| compound | method | remark | electron Schottky barrier [eV] |
|---|---|---|---|
| P63/mmc Zr(0001) on P31c Ge3N4(10-10) | ML-r²SCAN+rVV10 with HSE06 band edges | this method failed a lab check | 1.07 |
| PtSe₂(0001) [P3̄m1] contact to TeO₂(110) [P4₁2₁2] | ML-r²SCAN+rVV10 with HSE06 band edges | this method failed a lab check | 2.68 |